# Predictions of a model fitted to DFT for possibly hypothetical materials (not calculations)

At the ML model of a dielectric-dependent hybrid+SOC level, β-Al0.25In0.5Ga1.25O3/β-Ga2O3 on β-Al0.25Ga1.75O3(010) (remark: this method failed a lab check) shows a ΔE_c (second layer relative to the first layer) of 0.34 eV.
According to ML-r²SCAN, CaTm2S4 (space group Pnma) has a bulk modulus K of 69 GPa.